Surrogate-model predictions

anatase TiO2, Mo interstitial carrying total charge +4
functional: estimated r2SCAN
long-range migration barrier: 1.73 eV

SiC [F-43m], Ti on the C site paired with a C vacancy with charge -1, 3C
functional: ML-estimated r2SCAN
migration barrier: 4.68 eV

CaF2, B_Ca bound to a nearest-neighbour Ca vacancy in the -1 charge state, fluorite-type
functional: surrogate HSE06
migration barrier: 1.64 eV

C, B(i) in the 0 charge state, diamond-cubic
functional: ML-estimated r2SCAN
kinetic barrier to long-range diffusion: 1.17 eV

GaAs [F-43m], Zr migration by the interstitial mechanism, zinc-blende, charge +4
functional: ML-r2SCAN
rate-limiting migration barrier: 2.11 eV

wurtzite ZnO, vacancy-mediated Fe_Zn (V_Zn partner) with charge -1
functional: ML-predicted HSE06
diffusion barrier: 1.39 eV

zinc-blende CdTe, interstitial Au atoms in the +3 charge state
functional: ML-r2SCAN
migration barrier: 0.84 eV

ZrO2, interstitial Pd atoms with charge +2, tetragonal
functional: surrogate r2SCAN
migration barrier: 2.23 eV

zinc-blende AlAs, interstitial Co atom in charge state +1
functional: ML-estimated r2SCAN
long-range migration barrier: 0.64 eV

BeO, Re_Be-V_Be pair, q = -2, wurtzite
functional: ML-r2SCAN
migration enthalpy: 2.44 eV

ZnTe [F-43m], Au migration by the interstitial mechanism, zinc-blende, charge +1
functional: estimated r2SCAN
kinetic barrier to long-range diffusion: 0.42 eV

Ni, vacancy-mediated Pt_Ni (V_Ni partner), fcc
functional: ML-estimated r2SCAN
kinetic barrier to long-range diffusion: 1.42 eV